Calculated results with some random noise added

We ran approximate hybrid DFT (HSE06) on B on Si's site next to Ge on Si's site in 4H-SiC in P63mc and found that its binding energy (positive if they attract) (B_Si(0) + Ge_Si(0) → B_Si–Ge_Si(0)) is -0.24 eV. When a H interstitial defect paired with an Y substitutional on Zr in zircon (ZrSiO4) is calculated with approximate hybrid DFT (HSE06), the binding energy (positive if they attract) (Fermi level at the host's own trapped electron's level) is -0.4 eV. When a vacancy of Si next to interstitial H in α-quartz SiO2 in P3221 is calculated with approximate hybrid DFT (HSE06), the binding energy (positive if they attract) (v_Si(-1) + H_i(+1) → v_Si–H_i(0)) is 3.54 eV. When a Si substitutional on Ga paired with a N substitutional on O in InGaZnO4 in P2/m, #10 (alloy with ordered site occupancy) is calculated with approximate hybrid DFT (HSE06), the binding energy (positive if they attract) (N_O(0) + Si_Ga(+1) → N_O–Si_Ga(+1)) is 0.27 eV. We ran approximate hybrid DFT (HSE06) on a Na substitutional on Zn paired with an Ag substitutional on Zn in B4 ZnO (remark: a level of Na_Zn may be missing) and found that its binding energy (positive if they attract) (Ag_Zn(-1) + Na_Zn(-1) → Ag_Zn–Na_Zn(-2)) is -0.4 eV. We ran approximate hybrid DFT (HSE06) on Mg on In's site next to W on In's site in bixbyite In2O3 in Ia-3 and found that its binding energy (positive if they attract) (Mg_In(-1) + W_In(+3) → Mg_In–W_In(+2)) is 1.57 eV. When a Na interstitial defect paired with a Pt substitutional in Si-I is calculated with approximate hybrid DFT (HSE06), the binding energy (positive if they attract) (between neutral defects) is 0.78 eV. When a N substitutional on O paired with an In substitutional on Ga in beta-Ga2O3 in C2/m, #12 is calculated with approximate hybrid DFT (HSE06) (remark: In_Ga–N_O(+5) can rearrange into a lower defect; the host may rearrange around In_Ga–N_O(+5); In_Ga–N_O(+5) may not be converged), the binding energy (positive if they attract) (In_Ga(0) + N_O(+4) + h⁺ → In_Ga–N_O(+5)) is -1.71 eV. We ran approximate hybrid DFT (HSE06) on a Ta substitutional on Zr paired with a Sr substitutional on Zr in baddeleyite (ZrO2) and found that its binding energy (positive if they attract) (Sr_Zr(-2) + Ta_Zr(0) → Sr_Zr–Ta_Zr(-2)) is 0.11 eV. When a Ta substitutional on Hf paired with a Si substitutional on Hf in ferroelectric orthorhombic HfO2 is calculated with approximate hybrid DFT (HSE06) (remark: some electrons of Si_Hf–Ta_Hf(-6) may be the host's own; Si_Hf–Ta_Hf(-6) may not be converged; the host may rearrange around Si_Hf–Ta_Hf(-6); some electrons of Ta_Hf(-4) may be the host's own), the binding energy (positive if they attract) (Si_Hf(-2) + Ta_Hf(-4) → Si_Hf–Ta_Hf(-6)) is -0.97 eV. When La on Al's site next to interstitial H in α-Al2O3 in R-3c is calculated with approximate hybrid DFT (HSE06), the binding energy (positive if they attract) (La_Al(0) + H_i(+1) → La_Al–H_i(+1)) is 0.78 eV. We ran approximate hybrid DFT (HSE06) on a native Ga interstitial paired with a Ca substitutional on Ga in wurtzite GaN and found that its binding energy (positive if they attract) (Fermi level at the conduction band's bottom) is 1.38 eV. We ran approximate hybrid DFT (HSE06) on a P substitutional paired with a N substitutional in cubic diamond (C) and found that its binding energy (positive if they attract) (Fermi level at the conduction band's bottom) is 2.1 eV. We ran approximate hybrid DFT (HSE06) on a H interstitial defect paired with a Zr substitutional on Al in wurtzite AlN in P6_3mc, #186 and found that its binding energy (positive if they attract) (between neutral defects) is 3.49 eV. When C on O's site next to Sc on Hf's site in HfZrO4 in Pc (an ordered alloy) is calculated with approximate hybrid DFT (HSE06), the binding energy (positive if they attract) (Fermi level at the conduction band's bottom) is -0.35 eV. We ran approximate hybrid DFT (HSE06) on a Si substitutional on In paired with a N substitutional on P in cubic InP in F-43m, #216 and found that its binding energy (positive if they attract) (N_P(0) + Si_In(+1) → N_P–Si_In(+1)) is -0.15 eV.